# A fitted model's guesses for possibly hypothetical materials (not first-principles results)

Calculations on Cu3Sc6PdS2 (space group C2/m, monoclinic) with ML-DFT (r2SCAN) yield a N(EF) of 0.585 per eV per atom.
Calculations on AlNi6Ti (space group P4/mmm, tetragonal) with ML-DFT (r2SCAN) yield a N(EF) of 0.583 per eV per atom.
With ML-DFT (r2SCAN), we obtain for CoMo (space group Pnma, orthorhombic) a N(EF) of 0.611 per eV per atom.
With ML-DFT (r2SCAN), we obtain for Cu2TbGe2 (space group I4/mmm, tetragonal) a N(EF) of 0.219 per eV per atom.
Calculations on Ga34Cu10Ta7 (space group Cmmm, orthorhombic) with ML-DFT (r2SCAN) yield a N(EF) of 0.208 per eV per atom.
Calculations on Rh2NbZr6 (space group P6_3/mmc, hexagonal) with ML-DFT (r2SCAN) yield a N(EF) of 0.97 per eV per atom.
With ML-DFT (r2SCAN), we obtain for Rh2BaCa2 (space group Immm, orthorhombic) a N(EF) of 0.431 per eV per atom.
Calculations on NiAuP (space group P4/nmm) with ML-DFT (r2SCAN) yield a N(EF) of 0.439 per eV per atom.
Calculations on Cr3Fe8Ir4Ru (space group P4/mmm) with ML-DFT (r2SCAN) yield a N(EF) of 0.629 per eV per atom.
Calculations on AuRh4Ti3 (space group R-3m, rhombohedral) with ML-DFT (r2SCAN) yield a N(EF) of 0.708 per eV per atom.
With ML-DFT (r2SCAN), we obtain for HgAg5SbO6 (space group P-31c, trigonal) a N(EF) of 0.0289 per eV per atom.
With ML-DFT (r2SCAN), we obtain for Sn2Zn2Ni (space group C2/m, monoclinic) a N(EF) of 0.342 per eV per atom.
Calculations on Tb4InAlN2 (space group P-6m2) with ML-DFT (r2SCAN) yield a N(EF) of 0.443 per eV per atom.
Calculations on Zn4Pt3NiY2 (space group P-4m2, tetragonal) with ML-DFT (r2SCAN) yield a N(EF) of 0.432 per eV per atom.
Calculations on YMnAs (space group Amm2) with ML-DFT (r2SCAN) yield a N(EF) of 0.341 per eV per atom.
With ML-DFT (r2SCAN), we obtain for MoInRu2 (space group Imm2, orthorhombic) a N(EF) of 0.587 per eV per atom.
Calculations on RuHf2Te2 (space group I4/mmm, tetragonal) with ML-r2SCAN+rVV10 yield a N(EF) of 0.477 per eV per atom.
With ML-DFT (r2SCAN), we obtain for ordered Y2AgIn0.5Al0.5 (space group R-3m, rhombohedral) a N(EF) of 0.608 per eV per atom.
Calculations on RhPt2Ni3Fe3Cr3 (space group I-4, tetragonal) with ML-DFT (r2SCAN) yield a N(EF) of 0.76 per eV per atom.
Calculations on NbNiCoFe (space group F-43m, cubic) with ML-DFT (r2SCAN) yield a N(EF) of 0.531 per eV per atom.
With ML-DFT (r2SCAN), we obtain for Ag5Mg7Ti (space group C2/m, monoclinic) a N(EF) of 0.384 per eV per atom.
With ML-DFT (r2SCAN), we obtain for InHf4C2Sb (space group P-6m2, hexagonal) a N(EF) of 0.351 per eV per atom.
Calculations on YMn2AgN (space group P4/mmm) with ML-DFT (r2SCAN) yield a N(EF) of 0.365 per eV per atom.
Calculations on La6Fe3Si8Sb4Rh (space group Pnc2, orthorhombic) with ML-DFT (r2SCAN) yield a N(EF) of 0.392 per eV per atom.
Calculations on Ni2MnMg3 (space group Fd-3m, cubic) with ML-DFT (r2SCAN) yield a N(EF) of 0.439 per eV per atom.
Calculations on Pd3Ca5Te2 (space group Cmcm, orthorhombic) with ML-DFT (r2SCAN) yield a N(EF) of 0.281 per eV per atom.
Calculations on Pd4Zr3Sb4 (space group Pm, monoclinic) with ML-DFT (r2SCAN) yield a N(EF) of 0.174 per eV per atom.
Calculations on NiCoRbGe2 (space group I-4m2, tetragonal) with ML-DFT (r2SCAN) yield a N(EF) of 0.304 per eV per atom.
With ML-DFT (r2SCAN), we obtain for Al2MgCa4 (space group R-3m, rhombohedral) a N(EF) of 0.707 per eV per atom.
Calculations on Al4Ir8Ca (space group I4/mmm, tetragonal) with ML-DFT (r2SCAN) yield a N(EF) of 0.605 per eV per atom.
With ML-DFT (r2SCAN), we obtain for Co2Se3 (space group P4/mmm, tetragonal) a N(EF) of 0.347 per eV per atom.
With ML-DFT (r2SCAN), we obtain for Pt9MnSi2 (space group P4/mmm, tetragonal) a N(EF) of 0.614 per eV per atom.